Surrogate-model predictions

| formula | space group | system | functional | result |
|---|---|---|---|---|
| 4H-silicon carbide | - | Si–Ga defect pair (Si_C–Ga_C) | ML-estimated HSE | E_bind (energy cost of separating the pair) for (Ga_C–Si_C)^0 formed from Ga_C^0 + Si_C^0 0.36 eV |
| orthorhombic hafnium oxide | Pca2_1, no. 29 | Li–In defect pair (Li_Hf–In_Hf) | ML-HSE | E_bind (energy cost of separating the pair) for (In_Hf–Li_Hf)^- formed from In_Hf^- + Li_Hf^0 0.55 eV |
| alpha-alumina | R-3c, no. 167 | Te–Te defect pair (Te_O–Te_O) | surrogate HSE | E_bind (energy cost of separating the pair) for (Te_O–Te_O)^+ formed from Te_O^0 + Te_O^+ 1.05 eV |